Crystal	Space group	Case	Functional	Remark	Result
YSi(111)/Nb(110) interface	-	-	ML-r2SCAN+rVV10	this method failed a lab check	work of separation 3.09 J/m²
Ca2SiSe4	Pnma	-	ML-r2SCAN+rVV10	-	isotropic average of the lattice thermal conductivity tensor at 300 K without isotopic disorder (phonon Boltzmann equation, r2SCAN meta-GGA) 2.51 W/mK
(0001)-oriented rhombohedral Rb₂Er₂Nb₂SiO₁₁ surface	#148	from the bulk band edges	ML-HSE06	4f levels left out	valence band maximum below the vacuum level 5.28 eV
hexagonal LaCaSc₆	#187	-	ML-r²SCAN	-	bare plasma frequency ω_pl 1.87 eV
triclinic K₂PuI₆	#2	-	ML-r2SCAN+rVV10	-	m_h* 2.37 m_0
Pm-3m TmMg(100) on I-42d CuGaTe2(103)	-	-	ML-r2SCAN+rVV10 with HSE06 band edges	this method failed a lab check; 4f levels left out	n-type Schottky barrier height 0.64 eV
YSi(010)/Li(110) interface	-	-	ML-r2SCAN+rVV10	this method failed a lab check	work of separation 1.31 J/m²
monolayer InSe on Cu(110)	-	-	ML-r2SCAN+rVV10	-	unrelaxed work of separation W_sep 0.86 J/m²
hexagonal titanium (Ti)	#194	dilute-limit Zn incorporation	ML-r²SCAN	-	solution energy referenced to the solute's elemental chemical potential -0.25 eV
amorphous aluminum-germanium-tellurium-sulfur (6 at.% Al, 12 at.% Ge, 64 at.% Te and 18 at.% S)	-	-	ML-r2SCAN+D3	a learned potential made the glass	estimated band gap E_g excluding band-tail states 1.07 eV
tetragonal Fe₂RuRh₉	#123	-	ML-r²SCAN	-	bare plasma frequency ω_pl 4.47 eV
CrSi3 on amorphous ZrO2	-	-	ML-r²SCAN	a learned potential made the glass; this method failed a lab check	effective metal work function 3.92 eV